Estimated by a model fitted to DFT

Crystal & Method & Remark & Work of separation [J/m²] \\
\hline
antifluorite Ir2P(111) on triclinic Bi4O7(100) & ML-predicted r2SCAN+rVV10 & this method failed a lab check: work of separation & 1.62 \\
fcc Al(111) on tetragonal InGaSb2(100) [zincblende (110)] & ML-predicted r2SCAN+rVV10 & this method failed a lab check: work of separation & 0.84 \\
film of Al(001) on Si-terminated V3Si(111) & ML-predicted r2SCAN+rVV10 & this method has passed no lab check, and failed one on pairs that react & 3.15 \\
monoclinic LuTaO4(010) on rhombohedral BaGeF6(10-10) & ML-predicted r2SCAN+rVV10 & - & 0.64 \\
film of Al(111) on ZrN(001) & ML-predicted r2SCAN+rVV10 & this method has passed no lab check, and failed one on pairs that react & 1.82 \\
hexagonal VP(10-10) on C15 LuIr2(110) & ML-predicted r2SCAN+rVV10 & - & 3.4 \\
hexagonal Ru7B3(11-20) on AuCu3-type TmIn3(110) & ML-predicted r2SCAN+rVV10 & - & 3.56 \\
Ru(0001) on IrO2(110) (rutile structure) & ML-predicted r2SCAN+rVV10 & this method has passed no lab check, and failed one on pairs that react & 2.99 \\